At the ML-r2SCAN level, CaCu6Mg3Pt2V4 [No. 160] shows a magnetic energy difference ΔE = E_other − E_FM (lowest-energy other order) of -43 meV per magnetic atom.

At the ML-r2SCAN level, FeGeIrMo9NbPt [No. 123] shows a bare conduction-electron plasma energy E_p of 3.30 eV.